Neural-network predictions

- Nb₇Ga₈C₉S₂ (P2/m, monoclinic): ML-r²SCAN Young's modulus E 188 GPa